Approximate values from a learned model for known or invented materials (not calculations).

Calculations on Sn4NaS8 [P4/mmm, no. 123] with ML-r²SCAN+rVV10 yield a plasma frequency of 2.75 eV.